Machine-learning estimates

When Al31BN32 (P-43m, cubic) is calculated with ML-r2SCAN, the estimated least direct gap is 3.78 eV. We ran ML-HSE06 on Ag2Zn2ThSiO4(AsO4)2 (I41/acd) and found that its estimated least direct gap is 3.16 eV. We ran ML-r2SCAN on Be2Si5O12 (C2, monoclinic) and found that its estimated least direct gap is 6.43 eV. When HoBeCdTeAs3 (P3m1, trigonal) is calculated with ML-HSE06 (remark: 4f levels left out), the estimated least direct gap is 1.03 eV. We ran ML-HSE06 on KAgCuCl6 (Cm, monoclinic) and found that its estimated least direct gap is 1.19 eV. We ran ML-HSE06 on ordered inverse spinel zinc orthotitanate and found that its estimated least direct gap is 4.23 eV. We ran ML-r2SCAN+rVV10 on Zn2AsN3 (Imm2, orthorhombic) and found that its estimated least direct gap is 1.17 eV. When Rb2KCd2H7 (I4/mmm) is calculated with ML-r2SCAN, the estimated least direct gap is 3.25 eV. We ran ML-PBEsol on Ag2ZrTeO6 (P21/c) and found that its estimated least direct gap is 1.63 eV. When CoPt4S5 (P-4m2) is calculated with ML-HSE06, the estimated least direct gap is 1.28 eV. We ran ML-HSE06 on BaGeH3Br (P3m1, trigonal) and found that its estimated least direct gap is 3.27 eV. We ran ML-r2SCAN on RhRuNbO6 (P21, monoclinic) and found that its estimated least direct gap is 0.29 eV.